| compound | space group | system | theory | remark | result |
|---|---|---|---|---|---|
| Hf48FeSi15 | P1 | (121) surface | ML-r²SCAN | - | surface energy 2.14 J/m² |
| nowackiite (Cu6Zn3As4S12) | - | (11-23)-oriented surface | ML-r2SCAN+rVV10 | - | surface energy 0.63 J/m² |
| MgTaN2 | P63/mmc | - | ML-r2SCAN, quasi-harmonic to first order | - | mean linear thermal expansion at 300 K by r2SCAN 7.3 10⁻⁶/K |
| GaAs0.125P0.875/Al0.3125Ga0.6875As0.6875P0.3125 heterojunction, (001) orientation, at the in-plane lattice constant of GaAs | - | - | ML-HSE06+SOC | this method failed a lab check | hole barrier from the first layer into the second 0.04 eV |
| CuAu(101) on Ti-ended TiB2(0001) (aluminium diboride structure) | - | - | ML-r2SCAN+rVV10 | this method failed a lab check | work of separation 4.26 J/m² |
| Ga2GePo | I-42d | (110) surface | an ML model of the study of adsorption in HSE06 (starting from r2SCAN's structures) | - | adsorption energy of CO by HSE06 -0.26 eV |
| tetragonal Sn3LaAu12 | P4/mmm | - | ML-r²SCAN | - | formation energy -0.18 eV per atom |
| monoclinic ZrSc2Co6O14 | P2/c | interstitial O (O_i) | ML-r2SCAN with HSE06 band edges | further charges may be stable | transition level above valence band (+1/0) 1.03 eV |